Approximate values from a learned model for possibly hypothetical materials:

PtCoO₂/O-terminated diamond(111) Schottky junction by ML-r2SCAN with HSE06 band edges (remark: this method failed a lab check) → Schottky barrier to the conduction band 3.72 eV
NiSb/CdS(101̄0) Schottky junction by ML-r2SCAN with HSE06 band edges (remark: this method failed a lab check) → Schottky barrier to the conduction band 0.46 eV
ErPt₂/Ge(110) Schottky junction by ML-r2SCAN with HSE06 band edges (remark: this method failed a lab check; 4f levels left out) → Schottky barrier to the conduction band 0.55 eV
VRh on AlGaAs2(110) by ML-r2SCAN with HSE06 band edges (remark: this method failed a lab check) → Schottky barrier to the conduction band 0.85 eV
RhTe₂/ZnO(101̄0) Schottky junction by ML-r2SCAN with HSE06 band edges (remark: this method failed a lab check) → Schottky barrier to the conduction band 0.67 eV
VPt₃/AlAs(110) Schottky junction by ML-r2SCAN with HSE06 band edges (remark: this method failed a lab check) → Schottky barrier to the conduction band 0.92 eV
ScB₂/Si(100) Schottky junction, with S segregated at the interface by ML-r2SCAN with HSE06 band edges (remark: this method failed a lab check) → Schottky barrier to the conduction band 0.32 eV
ErAu₂/Si(111) Schottky junction by ML-r2SCAN with HSE06 band edges (remark: this method failed a lab check; 4f levels left out) → Schottky barrier to the conduction band 0.40 eV
NiAl/CdS(0001̄) Schottky junction by ML-r2SCAN with HSE06 band edges (remark: this method failed a lab check) → Schottky barrier to the conduction band 0.29 eV
LaSi on F-terminated diamond(001) by ML-r2SCAN with HSE06 band edges (remark: this method failed a lab check) → Schottky barrier to the conduction band 0.25 eV
Pt2Ga3 on Ge(001) by ML-r2SCAN with HSE06 band edges (remark: this method failed a lab check) → Schottky barrier to the conduction band 0.65 eV
RhAs on GaN(000-1) by ML-r2SCAN with HSE06 band edges (remark: this method failed a lab check) → Schottky barrier to the conduction band 1.46 eV